Values estimated by a neural network for known or invented materials.

ordered Mg₀.₅Zn₀.₅Se (Pmn2₁, #31), V_Se defect
functional: ML-r2SCAN with HSE06 band edges
remark: further charges may be stable
acceptor ionization energy (0/-1): 2.8 eV

KCu5Si3 (Cmcm), K and Cu on each other's sites, charge: 0
functional: ML-r²SCAN
close anti-site pair energy: 3.2 eV

ordered Na₀.₅Li₀.₅S(011̄2) surface (R3̄m, #166)
functional: ML-r²SCAN
ionization potential: 4.4 eV

amorphous Al₀.₈P₀.₂O₁.₇/3C-SiC interface
functional: ML-r2SCAN with hybrid band edges
remark: a learned potential made the glass; this method failed a lab check
ΔEc (Al₀.₈P₀.₂O₁.₇ minus 3C-SiC): 2.8 eV